ML estimates for materials that may not exist:

| formula | method | remark | Young's modulus [GPa] |
|---|---|---|---|
| tantalum titanium germanium oxide glass (Ti/(Ta+Ti+Ge) = 0.36, Ge/(Ta+Ti+Ge) = 0.23) | ML-r2SCAN+rVV10 | a learned potential made the glass | 88 |
| Sb-Ge-Te-Se glass (25 at.% Ge, 24 at.% Te and 24 at.% Se, balance Sb) | ML-r2SCAN+rVV10 | a learned potential made the glass | 25 |